monoclinic zirconium triselenide (001)/orthorhombic SrN6(001) by ML-r2SCAN+rVV10 with HSE06 band edges → band offset VBM(ZrSe3) − VBM(SrN6) 1.71 eV
Pm-3m BaZrO3(110) on F-43m InSb(100) by ML-r2SCAN+rVV10 with HSE06 band edges → band offset VBM(BaZrO3) − VBM(InSb) -3.53 eV
Pnma BaSi2O5(100) on C2221 Y3TaO7(110) by ML-r2SCAN+rVV10 with HSE06 band edges → band offset VBM(BaSi2O5) − VBM(Y3TaO7) -1.25 eV
I-42d CuAlS2(101) on P3221 SiO2(01-11) by ML-r2SCAN+rVV10 with HSE06 band edges → band offset VBM(CuAlS2) − VBM(SiO2) 3.55 eV